Estimated by a model fitted to DFT

According to ML-HSE06, a V_Al vacancy paired with the Al vacancy in 2H-AlN (remark: shallow levels aren't counted) has a position of the -4/-5 level above the VBM of 3.67 eV. According to ML-estimated HSE06, Ga in place of one O atom next to Nb in place of one Zr atom in monoclinic ZrO2 (remark: shallow levels aren't counted) has a thermodynamic +2/+1 level above the valence band of 2.65 eV. At the ML-HSE06 level, a single Te atom replacing O as a nearest neighbour of Ag substituting for Ge in quartz-type GeO2 (remark: shallow levels aren't counted) shows a location of ε(+4/+3) above the valence band edge of 0.53 eV. According to ML-HSE06, a nearest-neighbor pair of substitutional Mg on the Hf sublattice and Cu in place of one Hf atom in monoclinic HfO2 (P21/c) (remark: shallow levels aren't counted) has a -4/-5 charge-state transition energy above the VBM of 3.74 eV. According to ML-predicted HSE06, a nearest-neighbor pair of a nickel atom at an interstitial site and fluorine replacing an oxygen atom in α-Al2O3 (R-3c) (remark: shallow levels aren't counted) has a +3/+2 level relative to the VBM of 2.33 eV. According to ML-predicted HSE06, the Al_Si-Sn_C complex in 3C-SiC (remark: shallow levels aren't counted) has a (0/-1) level measured from the valence band maximum of 1.62 eV. According to ML-HSE06, a nearest-neighbor pair of Zn replacing a Hf atom and Sr on the Hf site in HfZrO4 (Pc) (an ordered alloy) (remark: shallow levels aren't counted) has a ε(-2/-4) − E_V of 1.96 eV. At the ML-HSE06 level, O on Si's site next to Sn on Si's site in silicon (remark: shallow levels aren't counted) shows a position of the +1/0 level above the VBM of 0.51 eV. At the ML-HSE06 level, Ga on Hf's site next to Zn on Si's site in HfSiO4 (I41/amd) (remark: shallow levels aren't counted) shows a transition level above valence band (-2/-3) of 2.33 eV. According to ML-estimated HSE06, the Se_O-V_O complex in zircon-type ZrSiO4 (remark: shallow levels aren't counted) has a transition level above valence band (+3/+2) of 0.71 eV. According to estimated HSE06, P on the Si site next to a Zn atom occupying a Si site in beta-Si3N4 (remark: shallow levels aren't counted) has a 0/-1 level, VBM-referenced of 0.95 eV. At the ML-estimated HSE06 level, the I_Se-Zn_W pair in bulk 2H-WSe2 (remark: shallow levels aren't counted) shows a 0/-1 ionization level above the VBM of 0.31 eV. At the ML-HSE06 level, Zr on La's site next to interstitial Ni in hexagonal La2O3 (remark: shallow levels aren't counted) shows a position of the -2/-3 level above the VBM of 5.17 eV. At the ML-estimated HSE06 level, the first-neighbour pair formed by S substituting for O and an interstitial F atom in bixbyite In2O3 (Ia-3) (remark: shallow levels aren't counted) shows an energy of the +1/-1 transition above the valence band top of 2.07 eV. According to estimated HSE06, one N atom in an interstitial position adjacent to one Ga atom in place of a host Si atom in α-quartz SiO2 (remark: shallow levels aren't counted) has a E(0/-1) − E_VBM of 4.25 eV. At the ML-predicted HSE06 level, germanium replacing a gallium atom next to an extra, interstitial gallium atom in monoclinic Ga2O3 (remark: shallow levels aren't counted) shows a transition level above valence band (+2/0) of 4 eV. At the surrogate HSE06 level, Cl at a site normally held by O paired with Cl at a site normally held by O at nearest-neighbour distance in rock-salt MgO (remark: shallow levels aren't counted) shows a +1/0 thermodynamic level (from VBM) of 6.53 eV. According to estimated HSE06, the 1NN complex of the P_Al substitutional defect with an interstitial Cu atom in zinc-blende AlAs (remark: shallow levels aren't counted) has a transition level above valence band (+3/+1) of 0.53 eV. According to estimated HSE06, a single Si atom replacing C and a single C interstitial side by side in diamond (C) (remark: shallow levels aren't counted) has a -1/-2 ionization level above the VBM of 4.59 eV. At the ML-predicted HSE06 level, the first-neighbour pair formed by one B atom in place of a host Zn atom and substitutional Ga on the Zn site in zinc-blende ZnS (remark: shallow levels aren't counted) shows a ε(+2/0) − E_V of 2.54 eV. According to ML-predicted HSE06, the Nb_Ca-Be_i complex in fluorite CaF2 (remark: shallow levels aren't counted) has an energy of the -1/-2 transition above the valence band top of 9.27 eV. According to ML-estimated HSE06, a single Ga vacancy immediately neighbouring the Ta_Ga substitutional defect in zinc-blende GaSb (remark: shallow levels aren't counted) has a 0/-1 thermodynamic level (from VBM) of 0.08 eV. At the ML-estimated HSE06 level, a complex of Se occupying one S site and the La-on-Mo substitution at nearest-neighbour separation in 2H-MoS2 (remark: shallow levels aren't counted) shows a transition level for +1/0 relative to the VBM of 0.12 eV. At the ML-estimated HSE06 level, the Ga_Zn substitutional defect paired with substitutional Ta on the Zn site at nearest-neighbour distance in wurtzite ZnO (P63mc) (remark: shallow levels aren't counted) shows a position of the +4/+3 level above the VBM of 1.39 eV.